| Compound | Theory | Remark | Conduction band discontinuity (insulator relative to the semiconductor) [eV] |
|---|---|---|---|
| InGaAs2 channel with a P0.6Ho0.4O2.1 dielectric | ML-r2SCAN with hybrid band edges | a learned potential made the glass; this method failed a lab check; 4f levels left out | 4.5 |
| amorphous Hf2Tm2O7 on monolayer MoS2 | ML-r2SCAN with hybrid band edges | a learned potential made the glass; this method failed a lab check; 4f levels left out | 3.0 |
| GaN channel with a Dy0.9Si0.1O1.55 dielectric | ML-r2SCAN with hybrid band edges | a learned potential made the glass; this method failed a lab check; 4f levels left out | 1.6 |
| amorphous Sc0.6Zr0.4O1.7 on 4H-SiC | ML-r2SCAN with hybrid band edges | a learned potential made the glass; this method failed a lab check | 0.5 |
| InP channel with a LaPO4 dielectric | ML-r2SCAN with hybrid band edges | a learned potential made the glass; this method failed a lab check | 3.9 |
| amorphous Zr0.9Ga0.1O1.95 on 4H-SiC | ML-r2SCAN with hybrid band edges | a learned potential made the glass; this method failed a lab check | 0.4 |
| amorphous ScO2 on GaN | ML-r2SCAN with hybrid band edges | a learned potential made the glass; this method failed a lab check | 1.8 |
| InGaSb2 channel with a Zr0.7Ti0.3O1.71N0.19 dielectric | ML-r2SCAN with hybrid band edges | a learned potential made the glass; this method failed a lab check | 1.8 |
| GaN channel with a Hf0.8Sr0.2Se1.8 dielectric | ML-r2SCAN with hybrid band edges | a learned potential made the glass; this method failed a lab check | 1.1 |
| amorphous DyLuO3 on GaN | ML-r2SCAN with hybrid band edges | a learned potential made the glass; this method failed a lab check; 4f levels left out | 1.3 |
| GaN channel with a Hf0.5Sc0.5S1.5N0.17 dielectric | ML-r2SCAN with hybrid band edges | a learned potential made the glass; this method failed a lab check | 0.9 |
| GaN channel with a Sn0.7Nd0.3O1.85 dielectric | ML-r2SCAN with hybrid band edges | a learned potential made the glass; this method failed a lab check; 4f levels left out | -0.6 |
| 4H-SiC channel with a Zr0.6Si0.4O1.71N0.19 dielectric | ML-r2SCAN with hybrid band edges | a learned potential made the glass; this method failed a lab check | 0.9 |
| Si3Ge channel with an Al0.9Ba0.1O1.05N0.26 dielectric | ML-r2SCAN with hybrid band edges | a learned potential made the glass; this method failed a lab check | 1.7 |
| GaN channel with an Y0.9La0.1O1.5 dielectric | ML-r2SCAN with hybrid band edges | a learned potential made the glass; this method failed a lab check | 1.4 |
| GaP channel with a Ti0.9Dy0.1O1.95 dielectric | ML-r2SCAN with hybrid band edges | a learned potential made the glass; this method failed a lab check; 4f levels left out | 0.1 |
| Si channel with a Dy0.9Al0.1O1.09N0.27 dielectric | ML-r2SCAN with hybrid band edges | a learned potential made the glass; this method failed a lab check; 4f levels left out | 1.3 |
| amorphous Ti0.7Zr0.3O1.71N0.19 on 4H-SiC | ML-r2SCAN with hybrid band edges | a learned potential made the glass; this method failed a lab check | -0.5 |
| 4H-SiC channel with a Sc0.6Nb0.4O1.16N0.5 dielectric | ML-r2SCAN with hybrid band edges | a learned potential made the glass; this method failed a lab check | -0.6 |
| Si channel with a Be0.7Si0.3O1.3 dielectric | ML-r2SCAN with hybrid band edges | a learned potential made the glass; this method failed a lab check | 2.6 |
| GaSb channel with a Sc0.8Ba0.2O1.4 dielectric | ML-r2SCAN with hybrid band edges | a learned potential made the glass; this method failed a lab check | 2.3 |
| amorphous Er0.5Hf0.5O1.07N0.46 on GaN | ML-r2SCAN with hybrid band edges | a learned potential made the glass; this method failed a lab check; 4f levels left out | 1.2 |
| 4H-SiC channel with a Tb0.7La0.3O1.5 dielectric | ML-r2SCAN with hybrid band edges | a learned potential made the glass; this method failed a lab check; 4f levels left out | -0.2 |
| 4H-SiC channel with a Dy0.8Si0.2O1.6 dielectric | ML-r2SCAN with hybrid band edges | a learned potential made the glass; this method failed a lab check; 4f levels left out | 0.6 |
| InP channel with a Sn0.6Nb0.4O2.2 dielectric | ML-r2SCAN with hybrid band edges | a learned potential made the glass; this method failed a lab check | 0.6 |
| amorphous Si0.9Sr0.1O1.9 on 4H-SiC | ML-r2SCAN with hybrid band edges | a learned potential made the glass; this method failed a lab check | 2.7 |
| Ge channel with an AlO1.29N0.14 dielectric | ML-r2SCAN with hybrid band edges | a learned potential made the glass; this method failed a lab check | 2.6 |
| GaN channel with a Si0.7Y0.3N1.23 dielectric | ML-r2SCAN with hybrid band edges | a learned potential made the glass; this method failed a lab check | 1.4 |
| amorphous B0.8Ba0.2O1.4 on GaN | ML-r2SCAN with hybrid band edges | a learned potential made the glass; this method failed a lab check | 3.3 |
| amorphous Ca0.9B0.1O1.05 on monolayer WSe2 | ML-r2SCAN with hybrid band edges | a learned potential made the glass; this method failed a lab check | 2.7 |
| Ga2AsSb channel with a Tb0.9La0.1O1.5 dielectric | ML-r2SCAN with hybrid band edges | a learned potential made the glass; this method failed a lab check; 4f levels left out | 2.2 |
| amorphous B0.7Si0.3O1.65 on InAlAs2 | ML-r2SCAN with hybrid band edges | a learned potential made the glass; this method failed a lab check | 3.9 |